formula  symmetry  system  method  remark  result
Sr3Pa6Si4O26  #189  substitutional Mo on the Pa site (Mo_Pa)  ML-DFT-HSE06  further charges may be stable  transition level above valence band (0/-1) 3.65 eV
a-Co-Fe-P-B (23 at.% Fe, 13 at.% P and 12 at.% B, balance Co)  -  -  ML-DFT-r2SCAN  a learned potential made the glass; the modulus is about 15% above a fully relaxed glass's  Young's modulus 167 GPa
Sr3Mn2CrMoO11  #4  -  ML-r2SCAN+U  -  bulk modulus 161 GPa
Ba3Rh2MoO9  #12  -  ML-r2SCAN+U  -  electron effective mass 2.36 electron masses
P6/mmm TaB2(10-11) on P43212 ZnP2(001)  -  -  ML-r2SCAN+rVV10  this method failed a lab check  work of separation 1.17 J/m²
La3CoSi2  #62  -  ML-DFT-r2SCAN  -  plasma frequency 1.15 eV
Fm-3m PbTe(100) on I41/a CaZnF4(001)  -  -  ML-r2SCAN+rVV10  this method failed a lab check  work of separation 0.36 J/m²
ferric niobate (FeNbO4)  #52  (010) surface plane  ML-DFT-r2SCAN  -  ionization energy 7.19 eV
NbBO4(110) surface  #82  -  ML-DFT-r2SCAN  -  ionization energy 9.00 eV
Bi(0001) on C54-structured TiSi2(111)  -  -  ML-r2SCAN+rVV10  this method failed a lab check  work of separation 0.65 J/m²
non-crystalline TaSiSrON (17.5 at.% Ta, 11.6 at.% Si, 8.2 at.% Sr, 37.6 at.% O and 25.1 at.% N)  -  -  ML-DFT-r2SCAN  a learned potential made the glass  formation energy -2.22 eV/atom
Lu2S2BrCl  #25  -  ML-r2SCAN+rVV10  -  formation energy -2.33 eV per atom
LaTiNbO6  #1  -  ML-DFT-r2SCAN  -  electron effective mass 6.3 electron masses
monolayer SnS2 in contact with WSi2(110)  -  -  ML-r2SCAN+rVV10 with HSE06 band edges  this method failed a lab check  electron barrier 0.37 eV
monolayer Bi2Se3 in contact with Mo(100)  -  -  ML-r2SCAN+rVV10  -  unrelaxed work of separation 5.15 J/m²
interface of BaxCa1−xTiO3 (x = 0.5) with YScO3, pseudomorphic on Ba0.5Ca0.5TiO3(001)  -  -  an ML model of a dielectric-dependent hybrid+SOC  this method failed a lab check  hole barrier from the first layer into the second 0.19 eV